# Machine-learning estimates for real and hypothetical materials (not calculations)

Calculations on monolayer MoTe2 on HfSiS with ML-r2SCAN+rVV10 with HSE06 band edges (remark: this method failed a lab check) yield an electron barrier of 1.0 eV.
Calculations on Bi2Te3 monolayer in contact with VS2 with ML-r2SCAN+rVV10 with HSE06 band edges (remark: this method failed a lab check) yield an electron barrier of 0.3 eV.
With ML-r2SCAN+rVV10 with HSE06 band edges, we obtain for BiOCl monolayer in contact with ZrSiS (remark: this method failed a lab check) an electron barrier of 0.2 eV.
With ML-r2SCAN+rVV10 with HSE06 band edges, we obtain for SnSe2 monolayer in contact with ZrSiTe (remark: this method failed a lab check) an electron barrier of 0.2 eV.
With ML-r2SCAN+rVV10 with HSE06 band edges, we obtain for ZrSe3 monolayer in contact with Tl(0001) (remark: this method failed a lab check) an electron barrier of 0.4 eV.
Calculations on MoS2 monolayer in contact with Pt(111) with ML-r2SCAN+rVV10 with HSE06 band edges (remark: this method failed a lab check) yield an electron barrier of 0.9 eV.
With ML-r2SCAN+rVV10 with HSE06 band edges, we obtain for GaS monolayer in contact with VN(100) (remark: this method failed a lab check) an electron barrier of 0.4 eV.
With ML-r2SCAN+rVV10 with HSE06 band edges, we obtain for monolayer BiOI on PtTe (remark: this method failed a lab check) an electron barrier of 0.0 eV.
Calculations on antimonene monolayer in contact with Bi(01-12) with ML-r2SCAN+rVV10 with HSE06 band edges (remark: this method failed a lab check) yield an electron barrier of 0.7 eV.
Calculations on InSe monolayer in contact with Cr(110) with ML-r2SCAN+rVV10 with HSE06 band edges (remark: this method failed a lab check) yield an electron barrier of 0.9 eV.
Calculations on monolayer SnSe on 1T-TaS2 with ML-r2SCAN+rVV10 with HSE06 band edges (remark: this method failed a lab check) yield an electron barrier of 1.5 eV.
With ML-r2SCAN+rVV10 with HSE06 band edges, we obtain for monolayer GeSe on Pt(110) (remark: this method failed a lab check) an electron barrier of 0.9 eV.